Properties predicted by machine learning for real and hypothetical materials (not simulated directly).

ML-r2SCAN run on Ta3AgSi in P4bm finished: compression modulus = 191 GPa
ML-r2SCAN run on CaFe2S4 in I422 finished: compression modulus = 41.4 GPa